Machine-learning estimates, not calculations

| Compound | Theory | Remark | Result |
|---|---|---|---|
| Zr3Te(100)/Fe3O4(100) stack | ML-predicted r²SCAN+rVV10 | - | ideal work of separation (W_sep) 2.74 J/m2 |
| I4/mmm TiGa3(101) on Fm-3m KBr(110) | ML-predicted r²SCAN+rVV10 | this method failed a lab check: work of separation | ideal work of separation (W_sep) 0.48 J/m2 |
| P6/mmm TaB2(10-11) on R-3m NaRhO2(0001) | ML-predicted r²SCAN+rVV10 | this method failed a lab check: work of separation | ideal work of separation (W_sep) 0.86 J/m2 |
| P6/mmm ThNi2(10-11) on Cmcm ZrTe5(010) | ML-predicted r²SCAN+rVV10 | - | ideal work of separation (W_sep) 1.43 J/m2 |
| Pt3Sn(111)/rutile-structured RuO2(110) interface | ML-predicted r²SCAN+rVV10 | this method has passed no lab check, and failed one on pairs that react | separation work 1.64 J/m2 |
| PdCoO2(01-12)/Au(100) stack | ML-predicted r²SCAN+rVV10 | - | ideal work of separation (W_sep) 1.61 J/m2 |
| HfW2(110)/α-W(110) stack | ML-predicted r²SCAN+rVV10 | - | ideal work of separation (W_sep) 5.66 J/m2 |
| R-3 CrGeTe3(0001) on R-3m YOF(0001) | ML-predicted r²SCAN+rVV10 | - | ideal work of separation (W_sep) 0.37 J/m2 |
| Pnnm Zr2Se(100) on I4/mmm Ba2HfS4(110) | ML-predicted r²SCAN+rVV10 | this method failed a lab check: work of separation | ideal work of separation (W_sep) 0.95 J/m2 |
| Ca2Si(011)/Bi2Sn2O7(110) stack | ML-predicted r²SCAN+rVV10 | - | ideal work of separation (W_sep) 1.87 J/m2 |
| MgO(100)/K3AuO(100) stack | ML-predicted r²SCAN+rVV10 | - | ideal work of separation (W_sep) 0.29 J/m2 |
| I41/amd ZrSiO4(100) on Fm-3m K2O(111) | ML-predicted r²SCAN+rVV10 | - | ideal work of separation (W_sep) 0.41 J/m2 |
| Hf(0001)/Lu(0001) stack | ML-predicted r²SCAN+rVV10 | - | ideal work of separation (W_sep) 3.29 J/m2 |
| Pnma Ca2SiO4(100) on P4mm BaTiO3(110) | ML-predicted r²SCAN+rVV10 | - | ideal work of separation (W_sep) 1.11 J/m2 |
| TiW(111) [bcc (111)]/InS(010) stack | ML-predicted r²SCAN+rVV10 | this method failed a lab check: work of separation | ideal work of separation (W_sep) 3.69 J/m2 |
| MoN(10-10)/AgAuF4(100) stack | ML-predicted r²SCAN+rVV10 | this method failed a lab check: work of separation | ideal work of separation (W_sep) 3.32 J/m2 |
| P213 CoSi(100) on I4/mmm Sr3Ti2O7(001) | ML-predicted r²SCAN+rVV10 | this method failed a lab check: work of separation | ideal work of separation (W_sep) 1.06 J/m2 |
| Ni(111)/TmIn3(111) stack | ML-predicted r²SCAN+rVV10 | - | ideal work of separation (W_sep) 3.02 J/m2 |
| YGe3(010)/Ba3P2O8(0001) stack | ML-predicted r²SCAN+rVV10 | this method failed a lab check: work of separation | ideal work of separation (W_sep) 0.56 J/m2 |
| InSb(110)/ZnCl2(010) stack | ML-predicted r²SCAN+rVV10 | - | ideal work of separation (W_sep) 0.52 J/m2 |
| R-3m CaUO4(01-12) on P-3m1 Ge2Sb2Te5(0001) | ML-predicted r²SCAN+rVV10 | - | ideal work of separation (W_sep) 0.25 J/m2 |
| PtSn2(110)/CdZnTe2(100) [zincblende (110)] stack | ML-predicted r²SCAN+rVV10 | this method failed a lab check: work of separation | ideal work of separation (W_sep) 0.64 J/m2 |
| Im-3m Fe(111) on Pmmn Ag3Sn(100) | ML-predicted r²SCAN+rVV10 | - | ideal work of separation (W_sep) 2.59 J/m2 |
| BaHCl(101)/CaAl4O7(100) stack | ML-predicted r²SCAN+rVV10 | - | ideal work of separation (W_sep) 0.56 J/m2 |
| Ta2B(001)/In(001) stack | ML-predicted r²SCAN+rVV10 | - | ideal work of separation (W_sep) 2.63 J/m2 |
| Nb4N5(001)/Nb3Al2C(100) stack | ML-predicted r²SCAN+rVV10 | - | ideal work of separation (W_sep) 3.54 J/m2 |
| I4/mmm SrGa4(112) on Fd-3m Ti2C(100) | ML-predicted r²SCAN+rVV10 | - | ideal work of separation (W_sep) 2.37 J/m2 |
| Cmcm CrB(111) on Pnma Cr3C(001) | ML-predicted r²SCAN+rVV10 | - | ideal work of separation (W_sep) 6.26 J/m2 |
| LaCuOS(101)/RbTmS2(10-14) stack | ML-predicted r²SCAN+rVV10 | - | ideal work of separation (W_sep) 1.26 J/m2 |
| Pnma LaAsTe(001) on P-3m1 CaZn2As2(10-11) | ML-predicted r²SCAN+rVV10 | - | ideal work of separation (W_sep) 0.78 J/m2 |
| HfTe2(0001)/DyH2(111) stack | ML-predicted r²SCAN+rVV10 | - | ideal work of separation (W_sep) 0.9 J/m2 |
| Hf(10-10)/tetragonal MoO2(001) stack | ML-predicted r²SCAN+rVV10 | - | ideal work of separation (W_sep) 4.32 J/m2 |